Estimates for ideal, clean interfaces

According to ML-estimated r²SCAN+rVV10, a cubic SrTiO3(110)/tetragonal AlInP2(112) [zincblende (110)] stack has an ideal work of separation of 1.47 J m-2. According to ML-estimated r²SCAN+rVV10, Fm-3m Cu(111) on Pm-3m ScPt(111) has an ideal work of separation of 2.95 J m-2. At the ML-estimated r²SCAN+rVV10 level, R3c LiNbO3(11-20) on I4/mmm Na2HgO2(001) shows an ideal work of separation of 0.36 J m-2. At the ML-estimated r²SCAN+rVV10 level, Au(111) on LaAlO3(10−10) (rhombohedral perovskite structure) (remark: this method failed a lab check: a work of adhesion's change between two substrates) shows an ideal work of separation of 0.75 J m-2. At the ML-estimated r²SCAN+rVV10 level, a tetragonal ZrSiS(001)/tetragonal NbAs(001) stack shows an ideal work of separation of 3.46 J m-2. At the ML-estimated r²SCAN+rVV10 level, a cubic NiAl(110)/hexagonal CaIn2P2(0001) stack (remark: this method failed a lab check: work of separation) shows an ideal work of separation of 2.05 J m-2. According to ML-estimated r²SCAN+rVV10, a hexagonal C(0001)/brownmillerite Ba2In2O5(100) stack (remark: this method failed a lab check: work of separation) has an ideal work of separation of 0.28 J m-2. According to ML-estimated r²SCAN+rVV10, R-3m NaInS2(10-14) on P4/nmm NdSF(001) has an ideal work of separation of 0.91 J m-2. At the ML-estimated r²SCAN+rVV10 level, a bcc Ta(100)/tetragonal MoO2(101) stack shows an ideal work of separation of 3.88 J m-2. According to ML-estimated r²SCAN+rVV10, an orthorhombic antiperovskite Sr3SiO(100)/orthorhombic Sr2SnS4(010) stack has an ideal work of separation of 1.36 J m-2. At the ML-estimated r²SCAN+rVV10 level, an orthorhombic CaTi2O4(010)/cubic SrMg(100) stack shows an ideal work of separation of 1.8 J m-2. According to ML-estimated r²SCAN+rVV10, Nb2O5(111) with an In(101) overlayer (remark: this method failed a lab check: a work of adhesion's change between two substrates) has an ideal work of separation of 0.53 J m-2. At the ML-estimated r²SCAN+rVV10 level, a hexagonal V2AlC(0001)/cubic HfW2(111) stack shows an ideal work of separation of 5.61 J m-2. According to ML-estimated r²SCAN+rVV10, a monoclinic Ir4Si5(001)/cubic AlP(110) stack (remark: this method failed a lab check: work of separation) has an ideal work of separation of 1.57 J m-2. According to ML-estimated r²SCAN+rVV10, a tetragonal PbTiO3(210)/cubic GeTe(110) stack has an ideal work of separation of 0.77 J m-2. At the ML-estimated r²SCAN+rVV10 level, Sr-ended SrZrO3(010) with a Pd(001) overlayer (remark: this method failed a lab check: a work of adhesion's change between two substrates) shows an ideal work of separation of 1.3 J m-2. According to ML-estimated r²SCAN+rVV10, Pca21 PtGeSe(010) on Cmc21 Al4CO4(010) has an ideal work of separation of 0.48 J m-2. At the ML-estimated r²SCAN+rVV10 level, Cmcm MgTi2O5(110) on Pmc21 AlInN2(010) [wurtzite (10-10)] shows an ideal work of separation of 2.1 J m-2. At the ML-estimated r²SCAN+rVV10 level, F-43m BeS(110) on P2/c InTaO4(010) shows an ideal work of separation of 0.82 J m-2. According to ML-estimated r²SCAN+rVV10, P-6m2 WN(0001) on I-42d SiO2(101) (remark: this method failed a lab check: work of separation) has an ideal work of separation of 2.71 J m-2. According to ML-estimated r²SCAN+rVV10, an orthorhombic RuB2(001)/orthorhombic SrCaGe(001) stack (remark: this method failed a lab check: work of separation) has an ideal work of separation of 2.25 J m-2. According to ML-estimated r²SCAN+rVV10, a cubic HfRu(110)/rhombohedral La4Ti3O12(0001) stack (remark: this method failed a lab check: work of separation) has an ideal work of separation of 1.43 J m-2. At the ML-estimated r²SCAN+rVV10 level, TiAl(101) on NbB(111) (CrB structure) (remark: this method has passed no lab check, and failed one on pairs that react) shows an ideal work of separation of 3.97 J m-2. According to ML-estimated r²SCAN+rVV10, a tetragonal HfH2(112)/trigonal CdAs2O6(10-12) stack (remark: this method failed a lab check: work of separation) has an ideal work of separation of 2.76 J m-2.